Within ML-DFT (r2SCAN), Ba2Zn2Ni6AgRhAu [P3m1, No. 156] is found to have a shear modulus of 32.4 GPa.

The (121) surface of Ni9Ge [P4/m, No. 83] was studied in ML-DFT (r2SCAN), where its work function equals 4.89 eV.

Zn9FeCo2 [P-6m2, No. 187] was studied in ML-DFT (r2SCAN), where its mean linear thermal expansion at 300 K equals 18.9 ppm/K.

La0.5Bi0.5Al0.25Sc0.75O3/NaTaO3 on GdScO3(001) was studied in an ML model of a dielectric-dependent hybrid + SOC (remark: this method failed a lab check), where its hole barrier from the first layer into the second equals 0.87 eV.

Ba2SnH12PbO12 [Cm, No. 8] was studied in ML-hybrid DFT (HSE06), where its predicted band gap equals 3.94 eV.

Within ML-r²SCAN+rVV10, amorphous Si45N28B27 oxide (remark: a learned potential made the glass) is found to have a density of 2.50 g/cm³.

Within ML-DFT (r2SCAN), Mo4CoB4 [Pmmm, No. 47] is found to have a formation energy of -0.44 eV/atom.

Within ML-r²SCAN+rVV10, the (001) surface of Ba2InO3I [P4/nmm, No. 129] (from the bulk band edges) is found to have an ionization energy of 6.18 eV.

AlVO4 [Pnc2] was studied in ML-DFT (r2SCAN), where its shear modulus equals 97 GPa.

CoIr3Ag4 [P4/mmm] was studied in ML-DFT (r2SCAN), where its bulk modulus equals 174 GPa.

monolayer WSi2N4 supported on Td-WTe2 was studied in ML-r²SCAN+rVV10, where its unrelaxed work of separation equals 0.27 J/m².

a RhGe contact on α-Ga2O3(0001) was studied in ML-DFT (r2SCAN), where its interface energy equals 1.64 J/m².